{"formula": "ordered Sr₀.₅Ca₀.₅Ga₂Te₄", "sg": "Cccm, #66", "case": "at 300 K", "xc": "ML-r2SCAN+rVV10", "anharmonic phonon linewidth as a percentage of phonon frequency (weighted by heat capacity)": 2.9}
{"formula": "Ca₂Se₃ (calcium selenide)", "sg": "I4₁md, #109", "case": "at 300 K", "xc": "ML-r2SCAN+rVV10", "anharmonic phonon linewidth as a percentage of phonon frequency (weighted by heat capacity)": 3.8}
{"formula": "K2SnP4O12", "sg": "I-4", "case": "at 300 K", "xc": "ML-DFT (r2SCAN)", "anharmonic phonon linewidth as a percentage of phonon frequency (weighted by heat capacity)": 6.0}
{"formula": "CuCd₂InBr₄ (copper cadmium indium bromide)", "sg": "Cm, #8", "case": "at 300 K", "xc": "ML-DFT (r2SCAN)", "anharmonic phonon linewidth as a percentage of phonon frequency (weighted by heat capacity)": 7.9}
{"formula": "Ag₂C₃S₃", "sg": "P-1, #2", "case": "at 300 K", "xc": "ML-DFT (r2SCAN)", "anharmonic phonon linewidth as a percentage of phonon frequency (weighted by heat capacity)": 7.9}
{"formula": "CuPtCrO₄ (copper platinum chromium oxide)", "sg": "P4₁22, #91", "case": "at 300 K", "xc": "ML-r2SCAN+U", "anharmonic phonon linewidth as a percentage of phonon frequency (weighted by heat capacity)": 2.0}
{"formula": "HgFe₂O₅ (mercury iron oxide)", "sg": "Cmcm, #63", "case": "at 300 K", "xc": "ML-r2SCAN+U", "anharmonic phonon linewidth as a percentage of phonon frequency (weighted by heat capacity)": 3.6}
{"formula": "Fe₃Bi₂Te₃W₃O₂₂", "sg": "P2₁, #4", "case": "at 300 K", "xc": "ML-r2SCAN+U", "anharmonic phonon linewidth as a percentage of phonon frequency (weighted by heat capacity)": 3.5}